Surrogate-model predictions for possibly hypothetical materials (not first-principles results).

At the ML-r2SCAN level, Ca3Cd9In4Rh4Au5 (space group I4mm) shows a predicted E<sub>gap</sub> of 0.0 eV. At the ML-r2SCAN+rVV10 level, the (11-20) surface of Na6PdI4 (space group R-3c) shows an ionization potential (IP) of 3.5 eV. According to ML-r2SCAN+rVV10 with HSE06 band edges, the TiW (100) [Fd-3m] [bcc (100)]/SiO<sub>2</sub> (110) [I-42d] interface (remark: this method failed a lab check) has an electron Schottky barrier of 2.7 eV. At the ML-r2SCAN+rVV10 level, Ho<sub>2</sub>SnI<sub>2</sub> (space group #166) (remark: 4f levels left out) shows a predicted E<sub>gap</sub> of 0.1 eV. According to ML-r2SCAN+rVV10, Mg<sub>4</sub>TiSe<sub>6</sub> (space group #9) has a formation energy from the elements of -1.3 eV per atom. According to ML-r2SCAN+rVV10, amorphous 27.5Bi<sub>2</sub>O<sub>3</sub>·25.2Ta<sub>2</sub>O<sub>5</sub>·47.3TiO<sub>2</sub> (remark: a learned potential made the glass) has a mass density of 7.2 g cm⁻³. According to ML-r2SCAN, a dilute solid solution of sulfur in yttrium (space group #229) has an enthalpy of dissolution of the solute from its elemental form of -2.6 eV. At the ML-HSE06 level, a N<sub>O</sub> center in bismuth selenite (space group #14) (remark: further charges may be stable) shows a charge-state transition level (+1/0) referenced to the VBM of 1.0 eV.